yeah ruthenium nickel phosphide (Ru5Ni4P4) has an ML-estimated thermal conductivity of 8.5 W m⁻¹ K⁻¹
Input parameters for BaSb2F12: ML-estimated room-temperature thermal conductivity = 2.03 W m⁻¹ K⁻¹
Regarding CeDyV2O8, its ML-estimated thermal conductivity is 3.23 W/(m K).
RT ML-estimated thermal conductivity of CoSeP: 21 W/m·K
The ML-estimated thermal conductivity characteristic of CeAg9Te6 is 0.422 W/(m K).
Property summary for Hg0.84Be0.032Zn0.008Mg0.12Se: ML-estimated thermal conductivity k, 0.0043 W/(cm K).